Neural-network predictions for real and hypothetical materials (not simulated directly).

We ran ML-r2SCAN+rVV10 on the (131) face of La2ScGaCu2Te6 [C2/c] (from the bulk band edges) and found that its VBM depth below vacuum is 4.36 eV.
We ran ML-r2SCAN+rVV10 on Ca2ZnP2 [P21/c] and found that its E_form is -1.12 eV per atom.
When the CaNb2O6(100)/Ba3Nb2O8(01-12) heterojunction is calculated with ML-r2SCAN+rVV10 with HSE06 band edges, the VBM of CaNb2O6 relative to Ba3Nb2O8 is 0.54 eV.
We ran ML-DFT-r2SCAN on LaMn4F8 [R-3m] and found that its Drude plasma energy ħΩ_p is 1.61 eV.
When a zirconium-on-sulfur antisite in In2ZrS5 [P-3m1] (at the defect's most favorable μ limit) is calculated with ML-r2SCAN+rVV10 with HSE06 band edges (remark: further charges may be stable), the formation energy ΔE_f with the Fermi level at the center of the bandgap is 1.19 eV.
When Sr5PbTe6 [P-31m] is calculated with ML-r2SCAN+rVV10, the estimated E_g is 2.43 eV.
We ran ML-DFT-r2SCAN on Cs2BaTe2 [P21/c] and found that its bulk modulus is 12.0 GPa.
We ran ML-DFT-HSE06 on a hydrogen interstitial defect in InY7O12 [P-1] (remark: further charges may be stable) and found that its (0/+) CTL above the VBM is 3.78 eV.
We ran ML-r2SCAN+rVV10 with HSE06 band edges on the CuAu(101)/HfO2(210) (polar orthorhombic hafnia structure) interface and found that its Schottky barrier to the conduction band is 2.97 eV.
When the (132) surface of HgZnI4 [I-4] is calculated with ML-r2SCAN+rVV10, the surface energy per unit area is 0.21 J m⁻².
When Cu2CdF8 [C2221] is calculated with ML-DFT-r2SCAN, the r2SCAN electronic dielectric constant is 3.44.
When Au2NbVS4 [P-6m2] is calculated with ML-DFT-r2SCAN, the Drude plasma energy ħΩ_p is 0.36 eV.